## Y3TaO7(010) covered by fcc Co(110)
ML-r2SCAN+rVV10 results
remark: this method failed a lab check
W_sep: 1.40 J m⁻²

## AlInP2(100) [zincblende (110)] covered by NdSe(100)
ML-r2SCAN+rVV10 results
remark: this method failed a lab check
W_sep: 1.14 J m⁻²

## PbS(100) covered by AcOCl(001)
ML-r2SCAN+rVV10 results
remark: this method failed a lab check
W_sep: 0.41 J m⁻²

## Nb(110) covered by Ti2AlN(0001)
ML-r2SCAN+rVV10 results
remark: this method failed a lab check
W_sep: 4.67 J m⁻²

## ZrN(100) covered by Tm2O3(110)
ML-r2SCAN+rVV10 results
remark: this method failed a lab check
W_sep: 1.63 J m⁻²

## Fm-3m ZrN(100) on R-3m RbTbS2(0001)
ML-r2SCAN+rVV10 results
remark: this method failed a lab check
W_sep: 0.20 J m⁻²

## Cr2AlC(10-10) covered by LiI(100), fit 3
ML-r2SCAN+rVV10 results
remark: this method failed a lab check
W_sep: 0.52 J m⁻²

## Ca2GeO4(100) covered by AlF3(10-14)
ML-r2SCAN+rVV10 results
remark: this method failed a lab check
W_sep: 1.32 J m⁻²